Surrogate-model predictions for materials that may not exist (not first-principles results).

ML-HSE06 with spin–orbit coupling run on interface of InGaAs (In content 56.25%) with In0.5Al0.375Ga0.125As, strained to AlAs0.25Sb0.75 (001) (remark: this method failed a lab check) finished: hole barrier from the first layer into the second = 0.18 eV
ML-HSE06 with spin–orbit coupling run on interface of In0.1875Ga0.8125As0.5625P0.4375 with HgMgS (Hg content 12.5%), strained to GaAs (001) (remark: this method failed a lab check) finished: hole barrier from the first layer into the second = 1.89 eV
ML-HSE06 with spin–orbit coupling run on interface of GaAsP (P content 62.5%) with In0.4375Al0.5625As0.5P0.5, strained to GaAs (001) (remark: this method failed a lab check) finished: hole barrier from the first layer into the second = 0.28 eV
ML-HSE06 with spin–orbit coupling run on interface of InAsP (P content 37.5%) with GaSb, strained to InP (001) (remark: this method failed a lab check) finished: hole barrier from the first layer into the second = -0.88 eV
ML-HSE06 with spin–orbit coupling run on interface of GaAs with GaAsP (P content 93.75%), strained to GaAs (001) (remark: this method failed a lab check) finished: hole barrier from the first layer into the second = 0.25 eV
ML-HSE06 with spin–orbit coupling run on interface of AlGaAs (Al content 81.25%) with AlAsP (P content 31.25%), strained to GaAs (001) (remark: this method failed a lab check) finished: hole barrier from the first layer into the second = 0.22 eV
ML-HSE06 with spin–orbit coupling run on Si0.25Ge0.75/In0.125Ga0.875As0.5625P0.4375 on Si(001) (remark: this method failed a lab check) finished: hole barrier from the first layer into the second = 0.49 eV
ML-HSE06 with spin–orbit coupling run on interface of AlAs with AlGaAs (Al content 12.5%), strained to GaP (001) (remark: this method failed a lab check) finished: hole barrier from the first layer into the second = -0.53 eV
ML-HSE06 with spin–orbit coupling run on interface of InGaAs (In content 50%) with In0.375Al0.3125Ga0.3125As, strained to InP (001) (remark: this method failed a lab check) finished: hole barrier from the first layer into the second = 0.13 eV
ML-HSE06 with spin–orbit coupling run on interface of InGaAs (In content 50%) with Al0.6875Ga0.3125As0.875P0.125, strained to InP (001) (remark: this method failed a lab check) finished: hole barrier from the first layer into the second = 0.23 eV
ML-HSE06 with spin–orbit coupling run on Hg0.5625Cd0.4375S0.125Se0.875/CdTe on GaP(001) (remark: this method failed a lab check) finished: hole barrier from the first layer into the second = -0.73 eV
ML-HSE06 with spin–orbit coupling run on interface of ZnO with InAlN (In content 6.25%), strained to AlN (0001) (remark: this method failed a lab check) finished: hole barrier from the first layer into the second = 0.78 eV
ML-HSE06 with spin–orbit coupling run on interface of AlAsSb (Sb content 56.25%) with Al0.5Ga0.5As0.3125Sb0.6875, strained to In0.375Ga0.625As (001) (remark: this method failed a lab check) finished: hole barrier from the first layer into the second = -0.38 eV
ML-HSE06 with spin–orbit coupling run on interface of InPSb (Sb content 18.75%) with AlAsP (P content 43.75%), strained to In0.375Ga0.625As (110) (remark: this method failed a lab check) finished: hole barrier from the first layer into the second = 0.69 eV
ML-HSE06 with spin–orbit coupling run on interface of SiGe (Ge content 84.375%) with Hg0.1875Zn0.8125S0.75Te0.25, strained to Ge (110) (remark: this method failed a lab check) finished: hole barrier from the first layer into the second = 1.13 eV
ML-HSE06 with spin–orbit coupling run on interface of InGaSb (In content 18.75%) with In0.1875Al0.8125As0.6875Sb0.3125, strained to InP (001) (remark: this method failed a lab check) finished: hole barrier from the first layer into the second = 1.02 eV